Surrogate-model predictions

[surrogate r²SCAN+rVV10] Mo (110)/α-silicon nitride-structured Si3N4 (10−10) interface (remark: this method failed its lab check): ideal work of separation (W_sep) = 3.3 J/m²
[surrogate r²SCAN+rVV10] cubic ZrRu (100) with a TiSi2 (001) (Cmcm) overlayer: separation work = 4.5 J/m²
[surrogate r²SCAN+rVV10] rhombohedral SnSb2Te4 (0001) with a rhombohedral Ni3C (01-12) overlayer (remark: this method failed a lab check: work of separation): separation work = 1.8 J/m²
[surrogate r²SCAN+rVV10] orthorhombic AlInN2 (100) [wurtzite (11-20)] with a tetragonal Mn2Au (110) overlayer (remark: this method failed a lab check: work of separation): separation work = 2.1 J/m²
[surrogate r²SCAN+rVV10] I4/mmm Pt2Si(101) on P63/mcm Sc5Si3(0001): separation work = 3.4 J/m²
[surrogate r²SCAN+rVV10] cubic BaSnO3 (100) with a monoclinic ZrTe3 (001) overlayer (remark: this method failed a lab check: work of separation): separation work = 0.5 J/m²
[surrogate r²SCAN+rVV10] tetragonal Pb2ZrTiO6 (100) [perovskite (110)] with a cubic Na2Te (110) overlayer: separation work = 0.8 J/m²
[surrogate r²SCAN+rVV10] orthorhombic ZrSi2 (010) with a hexagonal Tc (10-11) overlayer: separation work = 5.4 J/m²
[surrogate r²SCAN+rVV10] tetragonal Ba3In2O6 (001) with a cubic SrZrO3 (100) overlayer: separation work = 2.6 J/m²
[surrogate r²SCAN+rVV10] cubic HfO2 (111) with a cubic La (100) overlayer (remark: this method failed a lab check: work of separation): separation work = 1.4 J/m²
[surrogate r²SCAN+rVV10] I4/mcm Mo2B(211) on P4mm BaTiO3(100) (remark: this method failed a lab check: work of separation): separation work = 2.3 J/m²
[surrogate r²SCAN+rVV10] trigonal La2O2Se (0001) with a rhombohedral SrCN2 (01-12) overlayer: separation work = 0.8 J/m²
[surrogate r²SCAN+rVV10] trigonal PtTe2 (0001) with a cubic HfRu (110) overlayer: separation work = 1.9 J/m²
[surrogate r²SCAN+rVV10] Fd-3m LiGa(111) on Fm-3m Rh2P(111): separation work = 2 J/m²
[surrogate r²SCAN+rVV10] monoclinic Sr2B2O5 (001) with a triclinic Te3SeO8 (001) overlayer: separation work = 0.4 J/m²
[surrogate r²SCAN+rVV10] trigonal ZrSe2 (0001) with a rhombohedral PtCoO2 (0001) overlayer (remark: this method failed a lab check: work of separation): separation work = 2.4 J/m²
[surrogate r²SCAN+rVV10] Pm-3m NdCd(110) on R-3c NdAlO3(0001) (remark: this method failed a lab check: work of separation): separation work = 1.5 J/m²
[surrogate r²SCAN+rVV10] R-3m Sb(0001) on P63/mmc Ti(10-10): separation work = 2.8 J/m²
[surrogate r²SCAN+rVV10] rhombohedral MoS2 (0001) with an orthorhombic Ta5B6 (010) overlayer (remark: this method failed a lab check: work of separation): separation work = 0.5 J/m²
[surrogate r²SCAN+rVV10] tetragonal CoPt (100) with an orthorhombic WTe2 (001) overlayer: separation work = 1.4 J/m²
[surrogate r²SCAN+rVV10] cubic Li2AgSb (100) with a cubic RbCl (100) overlayer: separation work = 0.5 J/m²
[surrogate r²SCAN+rVV10] Pm-3m MgPd(100) on P-6m2 TaN(11-20): separation work = 3.2 J/m²
[surrogate r²SCAN+rVV10] hexagonal YB2 (10-11) with a tetragonal CoSn2 (110) overlayer: separation work = 1.9 J/m²
[surrogate r²SCAN+rVV10] trigonal PdTe2 (0001) with a cubic TmAu (100) overlayer: separation work = 2.5 J/m²